Machine-learning estimates, not calculations

| Formula | Space group | System | Functional | Binding energy (Cd_Hf^{0} + La_Hf^{+1} ⇌ (Cd_Hf-La_Hf)^{+1}, positive if bound) [eV] |
|---|---|---|---|---|
| HfO2 | Pca21, No. 29 | (La_Hf + Cd_Hf) complex | estimated HSE06 | 0.96 |